Within ML-r²SCAN with HSE06 band edges, GaAs(110) contacted by HfAl₃ (remark: this method failed a lab check) is found to have an Ec − EF at the interface of 0.52 eV.